Approximate values: calculated results with some random noise added.

Next is the second variant of the Σ13(510) copper grain boundary with the atom at the small-volume site removed, where approximate r2SCAN+rVV10 (VASP, on a learned potential's structure, cutoff ev: 450, mesh ang: 32) puts the GB segregation energy E_seg per defect at -1.65 eV.
For the (Hf_Si + V_N) complex in beta-silicon nitride, the approximate hybrid DFT (HSE06) triple acceptor level (-2/-3) above E_v is about 5.59 eV.
If approximate DFT (r2SCAN) is used for an interstitial Br atom at the GaP-on-Si(001) interface (1.69×10¹⁴ per cm²), the resulting E_seg (relative to bulk GaP) is -0.42 eV.
Our approximate hybrid DFT (HSE06) estimate of the binding energy (> 0 is attractive) for neutral defects for the (F_O + Ga_In) complex in bixbyite indium oxide is about 0.06 eV.
What does approximate hybrid DFT (HSE06) give for the change in band lineup (In0.5Al0.5P minus In0.5Ga0.5P) of As in place of P at the interface of In0.5Al0.5P on In0.5Ga0.5P(001) (1.55×10¹⁴ per cm²)? about 0.01 eV.
Note on the (V_Hf + V_O) complex in monoclinic HZO (HfZrO4) (Pc, an ordered alloy) (remark: the host may rearrange around v_Hf–v_O(0); v_Hf(0) can rearrange into a lower defect; the host may rearrange around v_Hf(0); v_Hf can rearrange into a lower defect): binding energy (> 0 is attractive) for neutral defects with approximate hybrid DFT (HSE06) is about 6.11 eV.
The binding energy (> 0 is attractive) for neutral defects that approximate hybrid DFT (HSE06) assigns to the (Al_La + Zr_La) complex in hexagonal lanthanum oxide (P-3m1) (remark: a level of Zr_La(0) may be missing) is about 0.30 eV.
If approximate r2SCAN+rVV10 with HSE06 band edges is used for SiC2N4(110) grown on Ca3SnO(110), the resulting conduction-band offset (SiC2N4 minus Ca3SnO) is 1.92 eV.
